Estimates, from a fitted model

# ML-estimated energy gap [eV]; ML-estimated volume per atom [Å³]; ML-estimated thermal conductivity [W/(cm K)]; ML-estimated melting point [kelvin]
AgInRb2F6, 4.6 17.57 0.0128 1042
Sn0.89Sb0.11O2, 4.0 11.85 0.286 1875
FeZn2O6P, 2.6 11.14 0.0404 1379
Ba4LaGe3Sb0.8Yb0.2Se13, 1.7 29.7 0.00482 1283
Rb3B6BrO10, 6.4 13.92 0.0185 1131
Co0.79Au0.21Se, 0.31 17.72 0.0294 1183
I5Tl3Pd, 1.3 36.7 0.00466 593
GaS2I4N, 2.2 35.3 0.0110 421
AlInSe3, 2.3 26.6 0.0093 1190
RbBr0.18Cl0.82, 7.7 36.8 0.0196 957
Rb2Hg2Pd0.92Pt0.08Cl8, 2.4 28.0 0.00478 617
Cr4Ni3P6O24 (P-1), 3.1 10.62 0.052 1629
NaZnSb0.95As0.05, 0.48 24.8 0.0124 956
NaIn2.9Ga0.1Se5, 2.2 28.5 0.0120 1055
Bi2Te1.1Se1.9, 0.24 30.3 0.0102 935
SrAl2PbS5, 2.8 23.5 0.0092 1331
BaAg2GeTeSe3, 1.4 27.8 0.00426 1099
SrZr0.9Fe0.1O3, 3.3 13.54 0.0376 2471
BrB6, 3.3 10.02 0.276 2101
Sn3SrRb2S8, 2.4 28.4 0.0079 1018
MgAl2Te3.97S0.03, 2.6 31.2 0.0201 1228
MnNa2Ge2S6 (I4/mcm), 2.4 23.3 0.0148 932
Rb2SnBr5.73I0.27, 2.5 34.8 0.0052 791
TiRb2Br6O18, 3.7 16.04 0.0102 599